* interface between Pb(001) and Hf-terminated SrHfO3(101) (orthorhombic perovskite type): ML-r²SCAN+rVV10 (remark: this method failed a lab check) work of adhesion (limited to the metal's work of cohesion) 0.6 J/m2
* monoclinic La6As3Te2S [C2/m, monoclinic]: ML-r²SCAN+rVV10 spectral reflectance R(λ) at 450 nm 29 %
* tetragonal ZrVP [P4/ncc, tetragonal]: ML-r2SCAN meta-GGA largest intraband plasma frequency 3.6 eV
* Zn3Ga9Te16 [R3m]: ML-r2SCAN meta-GGA Young's modulus E 47 GPa